Neural-network predictions (not first-principles results).

## Pb3Ti2SrCs4Se8 (space group P4_2/mcm, #132), at 300 K
ML-r²SCAN+rVV10 results
median speed (heat carriers): 1.26 km/s

## PH13C9NO6 (space group P2/m), at 300 K
ML-r2SCAN meta-GGA results
median speed (heat carriers): 2.46 km/s

## KC2O2N5 (space group P-1, #2), at 300 K
ML-r²SCAN+rVV10 results
median speed (heat carriers): 2.06 km/s

## Ti3MgKP3O15 (space group R-3c, #167), at 300 K
ML-r2SCAN meta-GGA results
median speed (heat carriers): 3.18 km/s

## Sr3BInS6 (space group Cc, #9), at 300 K
ML-r²SCAN+U results
median speed (heat carriers): 2.35 km/s

## Ho6Dy4Si10O35 (space group P4/nmm, #129), at 300 K
ML-r2SCAN meta-GGA results
median speed (heat carriers): 2.92 km/s

## BiY2Cl9 (space group P1, #1), at 300 K
ML-r²SCAN+rVV10 results
median speed (heat carriers): 1.42 km/s

## W2TeSeS2 (space group I-42m, #121), at 300 K
ML-r²SCAN+rVV10 results
median speed (heat carriers): 2.49 km/s

## Sr4GeSe5 (space group P-1, #2), at 300 K
ML-r²SCAN+rVV10 results
median speed (heat carriers): 1.90 km/s

## ThLiRbSe3 (space group Cmcm, #63), at 300 K
ML-r²SCAN+rVV10 results
median speed (heat carriers): 1.56 km/s

## Bi3Mg3Li6Cs3As2 (space group Cm, #8), at 300 K
ML-r²SCAN+rVV10 results
median speed (heat carriers): 1.54 km/s

## RuBiBa2O6 (space group R3, #146), at 300 K
ML-r²SCAN+U results
median speed (heat carriers): 1.83 km/s

## V2SrTeO9 (space group P2_1, #4), at 300 K
ML-r2SCAN meta-GGA results
median speed (heat carriers): 2.37 km/s

## Mn3CaS4 (space group P-4m2, #115), at 300 K
ML-r²SCAN+rVV10 results
median speed (heat carriers): 2.21 km/s

## Sn7Tc3O20 (space group Cmmm, #65), at 300 K
ML-r2SCAN meta-GGA results
median speed (heat carriers): 3.66 km/s

## CaPdN2O6 (space group R-3, #148), at 300 K
ML-r2SCAN meta-GGA results
median speed (heat carriers): 2.62 km/s